Machine-learning estimates, not calculations

| Compound | Theory | Remark | Ideal work of separation [J/m^2] |
|---|---|---|---|
| layered boron nitride-type boron nitride (0001)/cobalt aluminide (110) interface | ML-predicted r²SCAN+rVV10 | this method failed its lab check | 0.23 |
| rhombohedral nickel(II) sulfide (11-20) on A15 Nb3Te(100) | ML-predicted r²SCAN+rVV10 | - | 3.42 |
| cubic titanium carbide (100) on face-centered cubic rhodium(111) | ML-predicted r²SCAN+rVV10 | - | 3.57 |
| hexagonal palladium monotelluride (0001) on zircon-type calcium chromate (101) | ML-predicted r²SCAN+rVV10 | this method failed a lab check: work of separation | 0.57 |
| tetragonal PdHg(101) on trigonal lithium hexafluorozirconate (10-11) | ML-predicted r²SCAN+rVV10 | this method failed a lab check: work of separation | 0.27 |
| hexagonal technetium(0001) on t-HfO2(101) | ML-predicted r²SCAN+rVV10 | this method failed a lab check: work of separation | 1.85 |
| pentatungsten trisilicide (101)/molybdenum(110) interface | ML-predicted r²SCAN+rVV10 | this method has passed no lab check, and failed one on pairs that react | 4.78 |
| hafnium silicate (101)/silver(111) interface | ML-predicted r²SCAN+rVV10 | this method failed a lab check: a work of adhesion's change between two substrates | 0.94 |
| hexagonal titanium diboride (0001) on B35 CoSn(10-10) | ML-predicted r²SCAN+rVV10 | - | 4.38 |
| I4/mcm Fe2B(001) on P2/c ScNbO4(110) | ML-predicted r²SCAN+rVV10 | this method failed a lab check: work of separation | 1.45 |
| N-terminated Ti3AlN(111)/gold(001) interface | ML-predicted r²SCAN+rVV10 | this method has passed no lab check, and failed one on pairs that react | 2.48 |
| cubic Cu3Au(111) on trigonal titanium diselenide (0001) | ML-predicted r²SCAN+rVV10 | - | 1.1 |
| tetragonal lanthanum copper oxyselenide (100) on cubic gallium arsenide (110) | ML-predicted r²SCAN+rVV10 | - | 0.56 |
| tungsten disilicide (001)/nickel(001) interface | ML-predicted r²SCAN+rVV10 | this method has passed no lab check, and failed one on pairs that react | 4.93 |
| cubic YPd3(100) on orthorhombic SrCaGe(001) | ML-predicted r²SCAN+rVV10 | this method failed a lab check: work of separation | 2.33 |
| ceria(110)/calcium(001) interface | ML-predicted r²SCAN+rVV10 | this method failed a lab check: a work of adhesion's change between two substrates | 2.2 |
| tetragonal titanium aluminide (001) on indium monoselenide (0001) (P63/mmc) | ML-predicted r²SCAN+rVV10 | this method failed a lab check: work of separation | 2.71 |
| tetragonal Pd4Se(100) on tetragonal zinc gallium selenide (100) | ML-predicted r²SCAN+rVV10 | this method failed a lab check: work of separation | 1.54 |
| tetragonal Ga2AsP(100) [zincblende (110)] on monoclinic gallium(III) selenide (010) | ML-predicted r²SCAN+rVV10 | - | 1.38 |
| cubic beryllium selenide (110) on tetragonal copper zinc germanium sulfide (110) | ML-predicted r²SCAN+rVV10 | - | 0.74 |
| P42/mnm Ti2N(110) on I41md NbP(103) | ML-predicted r²SCAN+rVV10 | - | 3.72 |
| cubic PdCu3(110) on cubic K2Pt(111) | ML-predicted r²SCAN+rVV10 | this method failed a lab check: work of separation | 1.5 |
| cubic MgAg(110) on rhombohedral RbHoSe2(10-14) | ML-predicted r²SCAN+rVV10 | this method failed a lab check: work of separation | 0.81 |
| Zn(0001) on TiSi2(010) (C54 structure) | ML-predicted r²SCAN+rVV10 | this method has passed no lab check, and failed one on pairs that react | 2.03 |